Estimates, from a fitted model

For each compound: ML-estimated energy gap [eV]; ML-estimated volume per atom [Å³/atom]; ML-estimated Debye temperature [K]; ML-estimated thermal conductivity [W/(cm K)]
VCaCsO4 (Cmcm) = 3.72 17.57 320 0.0210
Rb3GaMo2W2S11 = 1.29 24.4 213 0.0140
HgSnNa2Se4 = 1.92 26.6 158 0.0060
Na3Ga0.14B6.86O12 (P-1) = 4.57 10.95 478 0.0300
SrCsB4.7La0.3O9 = 4.95 13.69 345 0.0208
Ni2ZrO3.34Te0.66 (P4322) = 1.72 12.42 403 0.0363
Ba(LaTe2)2 = 1.48 36.1 175 0.0091
CsBe4Al3.96Ga0.04B12O28 = 8.28 8.21 931 0.102
CdSr2Se3 = 2.58 28.2 219 0.0119
KPWO6 = 3.69 14.29 371 0.0251
Na0.0264Cu0.8536Ga0.815Ge0.17S2 = 2.17 19.05 339 0.0232
NbNd2NaO6 = 4.00 13.51 404 0.0179
Rb2Hg3S4 = 2.64 27.5 145 0.0054
SmP3.2As0.8HS12 = 2.63 23.8 217 0.0125
TbNaGe3Se8 = 1.96 26.0 196 0.0070
Ni0.7Zn0.3O (R-3m) = 3.52 9.42 550 0.095
BaTbAgTe2.2S0.8 = 1.57 29.5 193 0.0077
BiOBr0.49I0.51 = 1.84 22.7 157 0.0088
Rh7O5F11 = 1.95 11.20 361 0.072
Sm3RbAs2S8 = 2.06 24.6 247 0.0079
Fe10Cd3GeO20 = 2.09 11.39 474 0.0485
Ba2O5PrSc = 4.46 17.12 359 0.0144
FeAl2S4 = 1.93 19.05 366 0.0280
Mo3H2S10 = 1.90 21.6 198 0.0413
Sn5As8Tl4Se24 = 1.17 26.8 160 0.0069
In5Cd4NaSe12 = 1.77 28.0 171 0.0149
MgCdGe2P4 (I-4) = 2.04 22.0 368 0.092
Al0.8In0.2O = 3.10 12.91 489 0.151
CdNaP = 1.07 21.6 287 0.0243
ZnAg2SnTe4 = 0.78 31.1 172 0.0117
Ni0.5Cu0.5O = 1.72 9.90 439 0.109
RbYSiSe4 = 2.69 28.9 186 0.0101